At the ML-DFT-r2SCAN level, SrZrSeO₆ (P-31c, trigonal) (calculated at 300 K) shows a coherences' conductivity κ_C as a percentage of total lattice thermal conductivity of 6.6. According to ML-r2SCAN+rVV10, SrZn2Sb2 (Pnma) (at 300 K) has a coherences' conductivity κ_C as a percentage of total lattice thermal conductivity of 14.4. At the ML-DFT-r2SCAN level, MgS₂ (Pa-3, cubic) (calculated at 300 K) shows a coherences' conductivity κ_C as a percentage of total lattice thermal conductivity of 2.3. According to ML-DFT-r2SCAN, Al₈Se₃S₁₅ (P-42₁c, tetragonal) (calculated at 300 K) has a coherences' conductivity κ_C as a percentage of total lattice thermal conductivity of 8.4. According to ML-r2SCAN+U, olivine MgFeSiO₄ (calculated at 300 K) has a coherences' conductivity κ_C as a percentage of total lattice thermal conductivity of 8.0. According to ML-DFT-r2SCAN, K2CdSn2I4O14 (P1) (at 300 K) has a coherences' conductivity κ_C as a percentage of total lattice thermal conductivity of 29.5. At the ML-DFT-r2SCAN level, In₂CrO₆ (Pnnm, orthorhombic) (calculated at 300 K) shows a coherences' conductivity κ_C as a percentage of total lattice thermal conductivity of 9.2. According to ML-r2SCAN+rVV10, Ba₂ZnZrSe₅ (Cmc2₁, orthorhombic) (calculated at 300 K) has a coherences' conductivity κ_C as a percentage of total lattice thermal conductivity of 13.0. At the ML-r2SCAN+rVV10 level, SiSn2GeTe8 (P21) (at 300 K) shows a coherences' conductivity κ_C as a percentage of total lattice thermal conductivity of 21.5. According to ML-DFT-r2SCAN, Rb₃K(SeO₃)₂ (P-3m1, trigonal) (calculated at 300 K) has a coherences' conductivity κ_C as a percentage of total lattice thermal conductivity of 29.1. At the ML-r2SCAN+rVV10 level, Be₂Cd₃Se₅ (Ama2, orthorhombic) (calculated at 300 K) shows a coherences' conductivity κ_C as a percentage of total lattice thermal conductivity of 2.6. According to ML-r2SCAN+U, Mg₆VInPt₉O₂₇ (C2/m, monoclinic) (calculated at 300 K) has a coherences' conductivity κ_C as a percentage of total lattice thermal conductivity of 2.0.